Estimates, from a fitted model

For each compound: ML-estimated Vickers hardness H_V [GPa]; ML-estimated point of fusion [K]; ML-estimated shear modulus G [GPa]; ML-estimated Debye temperature [kelvin]
Dy0.5La1.5Si is 2.87 1700 31 230
β-Ta₃Ge is 10.0 2300 80 270
Pd-Au-Sn-In compound Pd₂.₈₅₂Au₀.₂₂Sn₀.₈₃₅₂In₀.₀₉₂₈ (Pm3̄m, no. 221) is 3.24 1500 55 280
Cu0.8Pd1.2 is 2.08 1400 48 300
Ta3W is 3.53 3100 80 280
tantalum yttrium oxide (Ta₁₄YO₂) is 6.9 2500 78 260
Ti₀.₈₂Ta₀.₁B₀.₀₄₃₂Al₁.₀₃₆₈ is 4.69 1800 78 520
Ga-Nb-Pt-Fe compound GaNbPtFe is 6.3 1600 54 250
Cr-Ga-Al compound CrGa₃.₄Al₀.₆ is 5.0 1000 66 380
Y-Mn-Al compound Y₂MnAl (Fm3̄m, no. 225) is 3.88 1300 35 300
Ag3Se2 is 0.448 960 14 160
Yb1.7Ni21B5.88O0.12 is 9.4 1600 80 420
CaF₁₂HfNa₂Sn₂ is 2.24 870 22 280
As₆S₂O₁₅ is 2.37 550 12 240
ZrNbVFeCu is 7.3 1400 58 330
Tb-Zn compound TbZn₆ is 3.71 1200 55 360
Ta-Nb-Ga-Mo compound TaNbGaMo is 6.7 2100 90 330
Rb₁.₉₉Cu₀.₀₁Zn₀.₈₈Fe₀.₁₂SnS₄ is 1.54 1100 12 200
lutetium gallium sulfide (Lu₃Ga₅S₁₂) (Ia3̄d, no. 230) is 4.62 1400 34 310
Sc₃SeC is 7.5 2100 67 470
Ti0.82Ta0.1Al0.756In0.324 is 4.37 1700 73 430
SrLi₄TiS₃Se₂ is 2.73 1300 21 300
Cu₂SiO₄ is 7.4 1500 54 480
titanium niobium carbide (Ti₀.₅₉Nb₀.₄₁C) is 31.8 3200 210 840
V2PdO is 6.3 1800 70 360
manganese samarium copper telluride (MnSmCuTe₃) is 1.81 1300 22 190
Fe₃Se₁.₆Te₂.₄ is 1.77 1100 19 200
NdSr2Si2 is 3.25 1600 31 270
B₂Cr₂Ir is 13.7 2000 140 520
Ca-Sn compound CaSn₂ is 1.68 1100 23 230
Ca-Eu-Al-Ga compound Ca₀.₀₆Eu₀.₉₄Al₂Ga₂ is 4.07 1200 36 300
NbSi0.027C0.873 is 15.1 3200 180 690